Surrogate-model predictions

## tetragonal LaCuOSe (100) covered by body-centered tetragonal In (101)
ML-estimated r2SCAN+rVV10 results
remark: this method failed a lab check: work of separation
work of interfacial separation: 0.73 J m⁻²